Formula  Theory  Remark  Result
Ba0.5Sr0.5ZrO3/KTa0.75Nb0.25O3 heterojunction, (001) orientation, at the in-plane lattice constant of Y0.5Bi0.5Sc0.25Lu0.75O3  an ML model of a dielectric-dependent hybrid + spin-orbit coupling  this method failed a lab check  conduction-band offset (KTa0.75Nb0.25O3 minus Ba0.5Sr0.5ZrO3) -1.8 eV
Ba0.5Ca0.5TiO3/AgNbO3 heterojunction, (001) orientation, at the in-plane lattice constant of LSAT  an ML model of a dielectric-dependent hybrid + spin-orbit coupling  this method failed a lab check  conduction-band offset (AgNbO3 minus Ba0.5Ca0.5TiO3) -0.6 eV
β-AlGaO3/β-Ga2O3 on β-In0.25Ga1.75O3(−201)  an ML model of a dielectric-dependent hybrid + spin-orbit coupling  this method failed a lab check  conduction-band offset (β-Ga2O3 minus β-AlGaO3) -0.8 eV
K0.5Na0.5NbO3/BaTiO3 heterojunction, (001) orientation, at the in-plane lattice constant of KTaO3  an ML model of a dielectric-dependent hybrid + spin-orbit coupling  this method failed a lab check  conduction-band offset (BaTiO3 minus K0.5Na0.5NbO3) 0.4 eV
SrHf0.75Ti0.25O3/Ba0.5Pb0.5ZrO3 heterojunction, (001) orientation, at the in-plane lattice constant of SrTiO3  an ML model of a dielectric-dependent hybrid + spin-orbit coupling  this method failed a lab check  conduction-band offset (Ba0.5Pb0.5ZrO3 minus SrHf0.75Ti0.25O3) -0.1 eV
LaGaO3/LaSc0.75Lu0.25O3 heterojunction, (001) orientation, at the in-plane lattice constant of SrTiO3  an ML model of a dielectric-dependent hybrid + spin-orbit coupling  this method failed a lab check  conduction-band offset (LaSc0.75Lu0.25O3 minus LaGaO3) 0.8 eV
La0.5Bi0.5Ga0.75In0.25O3/AgTaO3 heterojunction, (001) orientation, at the in-plane lattice constant of SrTiO3  an ML model of a dielectric-dependent hybrid + spin-orbit coupling  this method failed a lab check  conduction-band offset (AgTaO3 minus La0.5Bi0.5Ga0.75In0.25O3) -0.8 eV
KTa0.25Nb0.75O3/La0.5Bi0.5Al0.25Lu0.75O3 heterojunction, (001) orientation, at the in-plane lattice constant of Ba0.5Pb0.5Zr0.5Ge0.5O3  an ML model of a dielectric-dependent hybrid + spin-orbit coupling  this method failed a lab check  conduction-band offset (La0.5Bi0.5Al0.25Lu0.75O3 minus KTa0.25Nb0.75O3) 1.7 eV